Surrogate-model predictions

gallium(III) nitride, Y–vacancy defect pair (YGa–VN); surrogate HSE06 (remark: shallow levels aren't counted); transition level above valence band (+3/+2) 0.33 eV
α-aluminium oxide, Fe–Ga defect pair (FeAl–GaAl); surrogate HSE06 (remark: shallow levels aren't counted); transition level above valence band (+1/0) 1.15 eV
monoclinic hafnium dioxide (No. 14), Cu–Cu defect pair (Cu_i–Cu_i); estimated HSE06 (remark: shallow levels aren't counted); transition level above valence band (+3/+2) 2.18 eV
h-BN (P63/mmc), Sc on B's site next to Zr on B's site; ML-HSE06 (remark: shallow levels aren't counted); transition level above valence band (-1/-2) 5.52 eV
IGZO (No. 10), Ba–Ga defect pair (BaIn–GaZn), atomically ordered alloy; estimated HSE06 (remark: shallow levels aren't counted); transition level above valence band (+2/+1) 0.18 eV
hafnon (hafnium orthosilicate), Fe–vacancy defect pair (FeHf–VSi); ML-predicted HSE06 (remark: shallow levels aren't counted); transition level above valence band (0/-1) 1.57 eV
4H-SiC (P63mc), B on C's site next to interstitial F; ML-predicted HSE06 (remark: shallow levels aren't counted); transition level above valence band (+1/0) 0.87 eV
quartz-type germanium oxide, Ga–Fe defect pair (Ga_Ge–Fe_i); estimated HSE06 (remark: shallow levels aren't counted); transition level above valence band (+2/+1) 0.07 eV
tetragonal SrTiO3 (I4/mcm), Li on Sr's site next to Na on Sr's site; ML-estimated HSE06 (remark: shallow levels aren't counted); transition level above valence band (0/-2) 0.46 eV
zinc(II) oxide, Fe–In defect pair (FeZn–InZn); ML-estimated HSE06 (remark: shallow levels aren't counted); transition level above valence band (+2/+1) 1.31 eV
C (Fd-3m), As on C's site next to interstitial Cu; ML-predicted HSE06 (remark: shallow levels aren't counted); transition level above valence band (+2/+1) 1.96 eV
monoclinic ZrO2 (P21/c), Cd on Zr's site next to Ta on Zr's site; estimated HSE06 (remark: shallow levels aren't counted); transition level above valence band (+2/+1) 0.28 eV
α-quartz SiO2 (P3221), interstitial H next to interstitial K; ML-estimated HSE06 (remark: shallow levels aren't counted); transition level above valence band (0/-2) 7.69 eV
gallium(III) phosphide, Te–C defect pair (Te_P–C_i); ML-predicted HSE06 (remark: shallow levels aren't counted); transition level above valence band (+2/+1) 0.06 eV
beta-gallia, Nb–Cr defect pair (Nb_Ga–Cr_i); ML-predicted HSE06 (remark: shallow levels aren't counted); transition level above valence band (+5/+4) 0.89 eV
sinoite (disilicon dinitride oxide), K–Ta defect pair (KSi–TaSi); surrogate HSE06 (remark: shallow levels aren't counted); transition level above valence band (0/-1) 2.41 eV
silicon, pair made of a native Si interstitial and an interstitial vanadium atom; ML-estimated HSE06 (remark: shallow levels aren't counted); transition level above valence band (+1/0) 0.78 eV
indium(III) phosphide, Ga–F defect pair (Ga_In–F_i); estimated HSE06 (remark: shallow levels aren't counted); transition level above valence band (+1/-1) 0.39 eV
zinc-blende Si0.5Ge0.5, Sn–H defect pair (Sn_Si–H_i), atomically ordered alloy; estimated HSE06 (remark: shallow levels aren't counted); transition level above valence band (+1/-1) 0.48 eV
zinc-blende GaSb (F-43m), Ga on Sb's site next to Sr on Ga's site; ML-predicted HSE06 (remark: shallow levels aren't counted); transition level above valence band (-2/-3) 0.7 eV
wurtzite beryllia (No. 186), Zr–Ni defect pair (Zr_Be–Ni_i); ML-predicted HSE06 (remark: shallow levels aren't counted); transition level above valence band (+4/+3) 1.81 eV
cubic boron arsenide (No. 216), As–vacancy defect pair (AsB–VAs); ML-predicted HSE06 (remark: shallow levels aren't counted); transition level above valence band (+1/0) 1.03 eV
HfZrO4 (Pc), W on Hf's site next to interstitial Li, an ordered alloy; ML-estimated HSE06 (remark: shallow levels aren't counted); transition level above valence band (+1/0) 4.5 eV
rhombohedral perovskite lanthanum aluminum oxide, Ga–Y defect pair (GaLa–YLa); ML-predicted HSE06 (remark: shallow levels aren't counted); transition level above valence band (+1/0) 0.26 eV